Estimates, from a fitted model

# ML-estimated bandgap [eV]; ML-estimated static dielectric constant; ML-estimated atomic volume Ω [Å³]; ML-estimated thermal conductivity [W/(m K)]
K2CoAg2O4 is 1.38 8.6 17.66 1.5
Rb0.95Na0.05InS2 is 3.20 8.9 29.1 1.3
Ga1.8In0.2O3 is 4.64 11.3 10.80 8
Pb0.589Cd0.2044Ca0.0876Sr0.119F2 is 5.42 21.2 15.59 0.68
Ge3Pb4Se3O20 is 3.79 25.2 13.31 2.2
tetragonal Sr2AlClO3 (P4/nmm) is 5.61 12.3 14.95 3.0
Co0.97Zn0.03Rh2S4 is 0.64 15.1 16.66 6.3
Ba4Sb2P2WSe12 is 1.57 14.1 29.6 0.57
Ba0.2Hg0.8CuSbSe3 is 1.12 26.0 25.4 0.50
Zn0.93Sb0.07O is 3.25 9.9 12.23 9
Ca2GaN2Cl is 3.29 11.6 16.98 4.2
K10Si2Te9 is 2.27 7.6 38.8 0.67
EuIr4In1.95Pb0.05Ge4 is 0.22 31.1 18.80 2.9
Cs2NaIn0.95Au0.05Cl6 is 3.72 6.9 29.3 0.78
InTl0.03Cu0.97S2 is 1.46 11.3 21.3 4.3
BaAl2SiS6 is 4.05 11.0 22.7 1.1
Cu2TeSe3 is 0.73 15.3 21.7 4.3
Cs0.89Tl0.11PbI3 is 1.84 17.9 45.7 0.24
CsCePrBr7 is 3.15 8.0 35.2 0.48
BaNb2S4Se2 is 1.13 19.7 23.9 1.1
Cs4HgS0.32Se3.68HO0.5 is 1.79 8.8 34.9 0.33
Rb4Hf3Se2.1S11.9 is 2.34 10.0 26.4 1.1
Zn0.98Be0.02Se (F-43m) is 2.75 9.0 22.5 10
Sr3HoS3F3 is 3.31 12.5 20.3 1.9